Compound, Space group, Theory, max. thickness-shear k² [%]
BaZn3O4, Cm, ML-r2SCAN meta-GGA, 17.3
BaNa2PbS4, I222, ML-r2SCAN+rVV10 and r2SCAN, 10.5
Cu₂MnSbO₆, P1, ML-r2SCAN+U and HSE06, 3.7
MgRuTeO₆, P312, ML-r2SCAN and HSE06, 0.5
InGaSeS2, R3m, ML-r2SCAN+rVV10 and r2SCAN, 1.4
Ba₂HfCr₂CuS₈, Pc, ML-r2SCAN+rVV10 and r2SCAN, 0.8
Ac₂In(SH)S₄, Cmc2₁, ML-r2SCAN meta-GGA, 1.4
BaGa₂P₂O₇, R32, ML-r2SCAN meta-GGA, 1.9
Ba₆Sr₆IrO₂₀, Cm, ML-r2SCAN+U and HSE06, 0.6
GeB₂Te₄, R3m, ML-r2SCAN+rVV10 and r2SCAN, 7.2
KZr2Ni2BiSb2, P3m1, ML-r2SCAN+rVV10 and r2SCAN, 0.5
HgCd₂S₂Se, Cmc2₁, ML-r2SCAN+rVV10 and r2SCAN, 6.1
CoGaCr₄O₈, F4̄3m, ML-r2SCAN and PBEsol+U, 0.2
AgAlTe₂, I4̄2d, ML-r2SCAN+rVV10 and r2SCAN, 0.6
Ti₂Ni₂InBi, I4̄2d, ML-r2SCAN meta-GGA, 3.2
argyrodite Cu₈SiSe₆, Pmn2₁, ML-r2SCAN and HSE06, 1.9